Estimates, from a fitted model

Columns: ML-estimated energy of formation [eV/atom]; ML-estimated polycrystalline bulk modulus [GPa]; ML-estimated mean atomic volume [Å^3]
vanadium bromide VBr<sub>5</sub>: -0.72, 9.5, 31
Li0.15Zr0.85H1.96: -0.54, 93, 9.1
Tc<sub>3</sub>ZrO<sub>3</sub>F<sub>14</sub>: -2.5, 18.1, 14.8
LaBiAu intermetallic: -0.8, 71, 27
Rb4S7: -0.9, 14.7, 31
tin molybdenum selenide Sn<sub>2</sub>Mo<sub>6</sub>Se<sub>6</sub>: -0.44, 45.5, 22
manganese dihydride: -0.12, 73, 7.6
ruthenium germanide Ru<sub>2</sub>Ge: -0.12, 236, 13.9
SeSBr: -0.12, 11.6, 29
Mg4S3: -1.5, 62, 19.7
Gd<sub>2</sub>C<sub>3</sub>O<sub>9</sub>: -2.5, 82, 12.0
CePt<sub>2</sub> intermetallic: -1.1, 159, 19.3
AlCH<sub>2</sub>KO<sub>5</sub>: -2.1, 41.4, 10.7
Co9.51Mo3.49: -0.04, 236, 11.8
RbIBr<sub>2</sub>: -1.1, 9.5, 38
SiPSe: -0.44, 20.6, 23
SrZn2O3: -2.2, 115, 13.0
NbNiO3F: -2.5, 133, 11.5
AlH<sub>6</sub>K<sub>3</sub>: -0.32, 22.1, 15.4
europium bromide EuBr<sub>2</sub>: -2.4, 28.8, 32
PtI2: -0.16, 21.7, 32
titanium zirconium oxide Ti<sub>0.98</sub>Zr<sub>0.02</sub>O<sub>2</sub>: -3.3, 206, 10.7
Ir<sub>3</sub>Co<sub>3</sub>NbMn<sub>8</sub>Hf<sub>3</sub>: -0.40, 174, 14.3
cadmium mercury chloride CdHg<sub>2</sub>Cl<sub>6</sub>: -0.9, 18.4, 27